Surrogate-model predictions

[ML-r2SCAN+rVV10] Fe (110) on top of W2B (101) (remark: this method has passed no lab check, and failed one on pairs that react): work of separation = 4.97 J/m²